Values estimated by a neural network for known or invented materials (not first-principles results)

With ML-DFT-r2SCAN, we obtain for HfW2 on Si(001) an interface energy E_int of 0.31 J/m².

Calculations on an AuCu contact to Ga2AsP (110) with ML-DFT-r2SCAN yield an interface energy E_int of 0.82 J/m².

Calculations on a Sr contact to β-Ga2O3 (100) with ML-DFT-r2SCAN yield an interface energy E_int of -5.07 J/m².

Calculations on an Yb contact to N-terminated diamond (110) with ML-DFT-r2SCAN yield an interface energy E_int of 3.89 J/m².

Calculations on an Y3Ge5 contact to InP (110) with ML-DFT-r2SCAN yield an interface energy E_int of -0.19 J/m².

Calculations on a HfNi2Ga contact to AlSb (001) with ML-DFT-r2SCAN yield an interface energy E_int of 0.62 J/m².

Calculations on a Hf contact to 4H-SiC (000-1) with ML-DFT-r2SCAN yield an interface energy E_int of -0.47 J/m².

Calculations on a Pt3In contact to diamond (001) with ML-DFT-r2SCAN yield an interface energy E_int of 4.26 J/m².

With ML-DFT-r2SCAN, we obtain for a Dy contact to AlAs (001) an interface energy E_int of -2.27 J/m².

With ML-DFT-r2SCAN, we obtain for Cr3Si on Ga2AsSb(110) an interface energy E_int of 1.99 J/m².

With ML-DFT-r2SCAN, we obtain for a HfN contact to N-terminated diamond (111) an interface energy E_int of 3.62 J/m².

With ML-DFT-r2SCAN, we obtain for a V2Ga5 contact to AlP (110) an interface energy E_int of 1.25 J/m².

Calculations on LaCu2 on 4H-SiC(0001) with ML-DFT-r2SCAN yield an interface energy E_int of 1.25 J/m².

Calculations on a CrSi contact to Si (110) with ML-DFT-r2SCAN yield an interface energy E_int of 1.58 J/m².

With ML-DFT-r2SCAN, we obtain for a Nb contact to SiGe (001) an interface energy E_int of 0.01 J/m².

With ML-DFT-r2SCAN, we obtain for an ErBi contact to InAs (110) an interface energy E_int of -0.30 J/m².